crystal  space group  theory  energy of formation [eV/atom]
B32 Si5 Ta20  P-62m, hexagonal  ML-DFT-r2SCAN  -0.66